Estimates, from a fitted model

Columns: ML-estimated formation enthalpy [eV/atom]; ML-estimated bulk modulus K [GPa]; ML-estimated highest phonon frequency [THz]; ML-estimated thermal conductivity κ [W/m·K]; ML-estimated Debye characteristic temperature [K]
Cs2GeBr6 = -1.38 11.7 7.13 0.53 120
BiCo2Cs2F11 = -2.50 29.8 17.8 0.91 230
Si3Ru (P-1) = -0.34 166 14.3 12.0 580
titanium orthosilicate (TiSiO4) = -3.20 173 31.2 6.1 730
K2CrS4 = -1.01 17.3 15.7 1.43 210
Re0.2W0.8O3 (P4/nmm, #129) = -2.07 129 30.9 5.1 370
AgBrF4 = -1.04 26.2 16.5 0.56 170
potassium hexabromotitanate (K2TiBr6) = -1.70 14.8 8.10 0.61 150